ML estimates for real and hypothetical materials

At the ML-r²SCAN with HSE06 band edges level, Mg_Y in orthorhombic S4Y2Zn [Pnma, orthorhombic] (in the growth limit that most favours this defect) (remark: further charges may be stable) shows a ΔH_f (E_F = E_VBM + E_g/2) of 0.19 eV. According to an ML model of the study of a defect (r²SCAN, against HSE06's band edges), F_S in orthorhombic CuGaSSe [I212121, orthorhombic] (remark: further charges may be stable) has a defect formation energy for a midgap Fermi level, minimized over the allowed atomic chemical potentials of 1.56 eV. At the ML-r²SCAN with HSE06 band edges level, Mg on Li's site in LiCuF6 [R-3] (in the growth that favours it most) (remark: further charges may be stable) shows a ΔH_f (E_F = E_VBM + E_g/2) of -0.24 eV. According to ML-r²SCAN+rVV10 with HSE06 band edges, In_Cd in monoclinic Cd3SSe2 [Cc, monoclinic] (in the growth limit that most favours this defect) (remark: further charges may be stable) has a ΔH_f (E_F = E_VBM + E_g/2) of -0.49 eV. At the ML model of the study of a defect (r²SCAN+rVV10, against HSE06's band edges) level, H_i in monoclinic ordered BeGe0.5Si0.5As2 [P21, monoclinic] (remark: further charges may be stable) shows a defect formation energy for a midgap Fermi level, minimized over the allowed atomic chemical potentials of 2.03 eV. At the ML-r²SCAN+rVV10 with HSE06 band edges level, Sb_Te in tetragonal ordered Hg0.25Cd0.75Te [P-4m2, tetragonal] (in the growth limit that most favours this defect) (remark: further charges may be stable) shows a ΔH_f (E_F = E_VBM + E_g/2) of 0.90 eV. According to an ML model of the study of a defect (r²SCAN, against HSE06's band edges), Ca_Na in monoclinic CdNa2Se4Si [Pc, monoclinic] (remark: further charges may be stable) has a defect formation energy for a midgap Fermi level, minimized over the allowed atomic chemical potentials of 0.42 eV. At the ML-r²SCAN+rVV10 with HSE06 band edges level, Zn_Rb in monoclinic Al2P3Rb3 [P21/m, monoclinic] (in the growth limit that most favours this defect) (remark: further charges may be stable) shows a ΔH_f (E_F = E_VBM + E_g/2) of 1.57 eV. At the ML-r²SCAN with HSE06 band edges level, V_Ge in tetragonal Ga2GeMgP4 [I-4, tetragonal] (in the growth limit that most favours this defect) (remark: further charges may be stable) shows a ΔH_f (E_F = E_VBM + E_g/2) of 2.34 eV. At the ML-r²SCAN with HSE06 band edges level, H_i in orthorhombic yttrium indium oxide (YInO3) [Ibca, orthorhombic] (in the growth limit that most favours this defect) (remark: further charges may be stable) shows a ΔH_f (E_F = E_VBM + E_g/2) of 0.07 eV. According to ML-r²SCAN with HSE06 band edges, F_S in monoclinic CuInSSe [Cc, monoclinic] (in the growth limit that most favours this defect) (remark: further charges may be stable) has a ΔH_f (E_F = E_VBM + E_g/2) of 0.97 eV. At the ML-r²SCAN+rVV10 with HSE06 band edges level, Te_Zn in orthorhombic Cd3Pt3TeZn [Cmc21, orthorhombic] (in the growth limit that most favours this defect) (remark: further charges may be stable) shows a ΔH_f (E_F = E_VBM + E_g/2) of 1.41 eV. According to an ML model of the study of a defect (r²SCAN, against HSE06's band edges), Ga on Zn's site in K4ZnW3O12 [P-1] (remark: further charges may be stable) has a defect formation energy for a midgap Fermi level, minimized over the allowed atomic chemical potentials of -0.26 eV. At the ML-r²SCAN with HSE06 band edges level, F on S's site in Co3InSnS2 [R-3m] (in the growth that favours it most) (remark: further charges may be stable) shows a ΔH_f (E_F = E_VBM + E_g/2) of 1.61 eV. At the ML model of the study of a defect (r²SCAN+rVV10, against HSE06's band edges) level, Ag_i in triclinic ordered Sb2Se2.625S0.375 [P-1, triclinic] (remark: further charges may be stable) shows a defect formation energy for a midgap Fermi level, minimized over the allowed atomic chemical potentials of 0.46 eV. At the ML-r²SCAN with HSE06 band edges level, Zn vacancy in CaZn(BO3)F [P-6] (in the growth that favours it most) (remark: further charges may be stable) shows a ΔH_f (E_F = E_VBM + E_g/2) of 2.22 eV. At the ML model of the study of a defect (r²SCAN, against HSE06's band edges) level, H_i in tetragonal germanium dioxide (GeO2) [P42/mnm, tetragonal] (remark: further charges may be stable) shows a defect formation energy for a midgap Fermi level, minimized over the allowed atomic chemical potentials of 0.44 eV. According to ML-r²SCAN+rVV10 with HSE06 band edges, V_P in orthorhombic NiP2PtSeSi [Pca21, orthorhombic] (in the growth limit that most favours this defect) (remark: further charges may be stable) has a ΔH_f (E_F = E_VBM + E_g/2) of 2.25 eV. At the ML-r²SCAN+rVV10 with HSE06 band edges level, interstitial Te in LuCuTe2 [P3m1] (in the growth that favours it most) (remark: further charges may be stable) shows a ΔH_f (E_F = E_VBM + E_g/2) of 2.56 eV. According to an ML model of the study of a defect (r²SCAN+rVV10, against HSE06's band edges), Ti on O's site in Sr4Bi2O [I4mm] (remark: further charges may be stable) has a defect formation energy for a midgap Fermi level, minimized over the allowed atomic chemical potentials of 2.70 eV. At the ML-r²SCAN with HSE06 band edges level, interstitial O in PaPuO4 [R-3m] (in the growth that favours it most) (remark: further charges may be stable) shows a ΔH_f (E_F = E_VBM + E_g/2) of 1.11 eV. At the ML model of the study of a defect (r²SCAN+rVV10, against HSE06's band edges) level, Se on S's site in Mg9W12(OH)2S24Br16 [P3] (remark: further charges may be stable) shows a defect formation energy for a midgap Fermi level, minimized over the allowed atomic chemical potentials of 0.24 eV. At the ML model of the study of a defect (r²SCAN, against HSE06's band edges, with one trapped carrier's self-interaction removed) level, Na_Mg in orthorhombic ordered Mg0.5Zn0.125Cd0.375GeP2 [Pmc21, orthorhombic] (remark: further charges may be stable) shows a defect formation energy for a midgap Fermi level, minimized over the allowed atomic chemical potentials of 0.88 eV. At the ML-r²SCAN with HSE06 band edges level, Zn vacancy in Ag2ZnSiSe2O2 [C2] (in the growth that favours it most) (remark: further charges may be stable) shows a ΔH_f (E_F = E_VBM + E_g/2) of 1.19 eV. According to ML-r²SCAN with HSE06 band edges, N on O's site in BaAl2O4 [P63] (in the growth that favours it most) (remark: further charges may be stable) has a ΔH_f (E_F = E_VBM + E_g/2) of 2.06 eV. According to an ML model of the study of a defect (r²SCAN, against HSE06's band edges), Pd_i in orthorhombic Hf4O9Sr [Pmmn, orthorhombic] (remark: further charges may be stable) has a defect formation energy for a midgap Fermi level, minimized over the allowed atomic chemical potentials of 3.17 eV. According to an ML model of the study of a defect (r²SCAN+rVV10, against HSE06's band edges), interstitial H in Hf3Mn2Ge3S16 [R-3m] (remark: further charges may be stable) has a defect formation energy for a midgap Fermi level, minimized over the allowed atomic chemical potentials of 0.36 eV. At the ML model of the study of a defect (r²SCAN, against HSE06's band edges) level, H_i in monoclinic LaMgNaO6W [P21, monoclinic] (remark: further charges may be stable) shows a defect formation energy for a midgap Fermi level, minimized over the allowed atomic chemical potentials of 0.33 eV. According to ML-r²SCAN with HSE06 band edges, Nb_i in hexagonal Ba2NbO6Rh [P63/mmc, hexagonal] (in the growth limit that most favours this defect) (remark: further charges may be stable) has a ΔH_f (E_F = E_VBM + E_g/2) of 6.33 eV. At the ML model of the study of a defect (r²SCAN+rVV10, against HSE06's band edges) level, H_i in hexagonal indium arsenide (InAs) [P63mc, hexagonal] (remark: further charges may be stable) shows a defect formation energy for a midgap Fermi level, minimized over the allowed atomic chemical potentials of 1.57 eV. According to ML-r²SCAN+rVV10 with HSE06 band edges, V_Li in orthorhombic Li2RbSb [Pmmn, orthorhombic] (in the growth limit that most favours this defect) (remark: further charges may be stable) has a ΔH_f (E_F = E_VBM + E_g/2) of 0.28 eV. According to ML-r²SCAN with HSE06 band edges, Pt on Al's site in Al2AsP [P-4m2] (in the growth that favours it most) (remark: further charges may be stable) has a ΔH_f (E_F = E_VBM + E_g/2) of 2.93 eV.